Q: What does ML-DFT-r2SCAN give for a dilute Sr solute in fcc Ag?
A: The solution energy referenced to the solute's elemental chemical potential is 0.23 eV.

Task: estimate the ML-DFT-r2SCAN result for CoNbF6 (C2).
Answer: effective hole mass 17.1 m_e

Q: What does ML-DFT-r2SCAN give for Y3Pa3As4P4Pd14 (I-42m)?
A: The ΔH_f is -0.95 eV/atom.

Task: estimate the ML-r²SCAN, from the Fermi surface result for Mg7Al10 (F-43m).
Answer: average plasma frequency 4.65 eV

Task: estimate the ML-DFT-r2SCAN result for the (101̄4) surface plane of rhombohedral LiMgF₃ (R3̄c, no. 167) (from the bulk band edges).
Answer: ionization energy 9.83 eV

Q: What does ML-r²SCAN+rVV10 give for orthorhombic K₃AtBr₂ (Immm, no. 71)?
A: The effective hole mass is 1.79 m_e.

Q: What does ML-RPBE give for the (21̄1̄4) surface plane of trigonal Nb₆N₅ (P3₁12, no. 151)?
A: The adsorption energy of atomic nitrogen at the GGA-RPBE level is -1.90 eV.

Q: What does ML-DFT-r2SCAN give for Mn2FeNiAs (P4/mmm)?
A: The predicted band gap is 0.00 eV.

Task: estimate the ML-DFT-r2SCAN result for Nb2Ni3S8 (Pbam).
Answer: B_0 38.6 GPa

Q: What does an ML model of the study of adsorption in HSE06+D4 (starting from r²SCAN's structures) give for the (001) surface plane of tetragonal Hf₅Ga₅P₄S (P4/n, no. 85)?
A: The ΔE_ads of Cl (HSE06-D4) is -0.93 eV.

Q: What does ML-r²SCAN with HSE06 band edges give for the Ti₃Pt/H-terminated diamond (111) contact (remark: this method failed a lab check)?
A: The Schottky barrier Φ_n is 4.50 eV.

Q: What does an ML model of the study of a defect (r²SCAN, against HSE06's band edges) give for La on Ba's site in BaHgSe2 (Pca21) (remark: further charges may be stable)?
A: The ΔE_f of the defect at midgap under optimal growth conditions for its formation is -0.06 eV.